double-layer MnO by ML-r²SCAN+rVV10 (remark: this method failed a lab check) => work of separation 0.434 J/m²
double-layer Li2WSe4 by ML-r²SCAN+rVV10 (remark: this method failed a lab check) => work of separation 0.205 J/m²
double-layer PtTeSe by ML-r²SCAN+rVV10 (remark: this method failed a lab check) => work of separation 0.387 J/m²
double-layer MgB2Te6 by ML-r²SCAN+rVV10 (remark: this method failed a lab check) => work of separation 0.290 J/m²
double-layer TiNbTe4 by ML-r²SCAN+rVV10 (remark: this method failed a lab check) => work of separation 0.371 J/m²
bilayer ZrTaS4 by ML-r²SCAN+rVV10 (remark: this method failed a lab check) => work of separation 0.320 J/m²
double-layer NbIrS4 by ML-r²SCAN+rVV10 (remark: this method failed a lab check) => work of separation 0.346 J/m²
double-layer MgAsSe3 by ML-r²SCAN+rVV10 (remark: this method failed a lab check) => work of separation 0.242 J/m²
bilayer CoPdO4 by ML-r²SCAN+rVV10 (remark: this method failed a lab check) => work of separation 0.452 J/m²
bilayer NaW2O2Br6 by ML-r²SCAN+rVV10 (remark: this method failed a lab check) => work of separation 0.242 J/m²
double-layer Fe2Ge2O5(OH)4 by ML-r²SCAN+rVV10 (remark: this method failed a lab check) => work of separation 0.515 J/m²
double-layer In2Te5 by ML-r²SCAN+rVV10 (remark: this method failed a lab check) => work of separation 0.283 J/m²
double-layer GaGeSe by ML-r²SCAN+rVV10 (remark: this method failed a lab check) => work of separation 0.251 J/m²
bilayer LiTa2S4 by ML-r²SCAN+rVV10 (remark: this method failed a lab check) => work of separation 0.395 J/m²
double-layer TaNiTe5 by ML-r²SCAN+rVV10 (remark: this method failed a lab check) => work of separation 0.347 J/m²
double-layer ScS3 by ML-r²SCAN+rVV10 (remark: this method failed a lab check) => work of separation 0.339 J/m²
bilayer HfNiTeO6 by ML-r²SCAN+rVV10 (remark: this method failed a lab check) => work of separation 0.430 J/m²
double-layer LuOBr by ML-r²SCAN+rVV10 (remark: this method failed a lab check) => work of separation 0.272 J/m²
bilayer TaS2Cl2 by ML-r²SCAN+rVV10 (remark: this method failed a lab check) => work of separation 0.228 J/m²
bilayer InOI by ML-r²SCAN+rVV10 (remark: this method failed a lab check) => work of separation 0.227 J/m²
bilayer SnPHO3 by ML-r²SCAN+rVV10 (remark: this method failed a lab check) => work of separation 0.320 J/m²
bilayer ZrVS4 by ML-r²SCAN+rVV10 (remark: this method failed a lab check) => work of separation 0.318 J/m²
bilayer LuCuP2I6 by ML-r²SCAN+rVV10 (remark: this method failed a lab check) => work of separation 0.213 J/m²
double-layer LuOCl by ML-r²SCAN+rVV10 (remark: this method failed a lab check) => work of separation 0.295 J/m²